Estimates, from a fitted model

For each compound: ML-estimated lattice constant a [Å]; ML-estimated bulk modulus [gigapascals]
BRuAsO (space group P4/nmm), 3.642 130
MoS₀.₉₁Se₁.₀₉ (space group P6₃/mmc), 3.202 51
TmSi₃Ru (space group I4mm), 4.155 135
HgSe0.36S0.64 (space group F-43m), 6.007 60
cobalt tantalum niobium oxide CoTa₁.₉₂Nb₀.₀₈O₆ (space group P4₂/mnm), 4.717 208
NdTm2ClO4 (space group P4/mmm), 4.244 94
potassium iridium sulfide KIrS₂ (space group R3̄m), 3.629 77
La2SeOCl2 (space group R-3m), 4.590 67
Co0.77Ni1.23N11 (space group I-43m), 10.02 28.3
Ba2HfS2O2 (space group I4/mmm), 4.485 86
CeCs₅Ni₂Br₁₂O₂₄ (space group Pn3̄), 10.43 22.9
magnesium titanium nitride MgTi₃N (space group Pm3̄m), 4.197 136
GdTi2Pd2 (space group I4/mmm), 3.767 108
YOBr₀.₃I₀.₇ (space group P4/nmm), 4.001 36.4
Ba3NiSe6 (space group P6322), 9.15 38.4
rubidium europium bromide RbEuBr₃ (space group P4/mbm), 7.99 18.0
Al0.4Zr0.6Nb (space group Pm-3m), 4.170 129
intermetallic YPdMg (space group P6̄2m), 7.56 71
Se₃Sb₂Au₃ (space group R3̄m), 4.800 46.0
Mo₃B₉S₂₂ (space group P3̄), 7.87 15.0
cadmium cobalt oxide CdCo₂O₄ (space group I4₁/amd), 7.57 208
rubidium dysprosium selenide RbDySe₂ (space group R3̄m), 4.207 39.8
intermetallic Lu₁₂Fe₄.₂₆Sn₀.₇₄ (space group I4/mmm), 9.39 64
intermetallic Ti₀.₁Li₀.₉Hg (space group Pm3̄m), 5.191 43.0
potassium rubidium molybdenum fluoride K₂RbMoF₆ (space group Fm3̄m), 8.79 37.4
intermetallic CuNi₂Pb (space group Fm3̄m), 6.041 127
Sr₂.₅Ba₀.₅Bi₁.₀₆N₀.₉₇O₀.₀₅ (space group Pm3̄m), 5.405 45.3
niobium titanium nickel antimonide Nb₀.₅₃Ti₀.₄₇NiSb (space group F4̄3m), 6.37 128
Cu2CdGe0.7Sn0.3Se4 (space group I-42m), 5.796 63
thulium manganese tin germanide TmMn₆Sn₅.₆₄Ge₀.₃₆ (space group P6/mmm), 5.464 71
ZnPbSeCl (space group P4/nmm), 5.031 35.2
Sr2CePtO6 (space group Fm-3m), 7.39 137